ML estimates for possibly hypothetical materials.

According to ML-r²SCAN+U and HSE06, Ra4CrTaO8 (Cmmm) has an IR intensity summed over all modes of 13770 km/mol.
At the ML-r²SCAN+rVV10 level, C<sub>14</sub>H<sub>16</sub>N<sub>2</sub>S (P-1, no. 2) shows a m<sub>dh</sub>* of 8.4 m_e.
According to ML-r²SCAN, FrPb(CO<sub>3</sub>)F (P1, no. 1) has a predicted smallest direct gap including spin–orbit coupling (SOC) of 3.60 eV.
According to ML-r²SCAN with spin–orbit coupling, La<sub>2</sub>Zr<sub>3</sub>Sc<sub>4</sub>Se<sub>3</sub>O<sub>24</sub> (Pnma, no. 62) has a VB spin-splitting coefficient α of 0.0000 eV Å.
At the ML-r²SCAN+rVV10 level, rhombohedral GaF<sub>3</sub>(10-14)/monoclinic GaTe(20-1) shows an interfacial dipole of 1.17 eV.
At the ML-r²SCAN+U level, Rb<sub>2</sub>TlPO<sub>3</sub>Cl<sub>4</sub> (P2<sub>1</sub>/c, no. 14) shows a m<sub>dh</sub>* of 9.2 m_e.
According to ML-HSEsol, of the electrons alone, at long wavelengths, CuCaGe<sub>2</sub>Se<sub>6</sub> (Cc, no. 9) has a refractive index of 2.68.
At the ML-r²SCAN+rVV10 level, Zr<sub>2</sub>AtCl<sub>5</sub> (Amm2, no. 38) shows a density of states effective mass for electrons of 3.1 m_e.